Formula; Space group; Method; C11 [GPa]
W10ZnGd4BaO37; No. 4; ML-DFT-r2SCAN; 93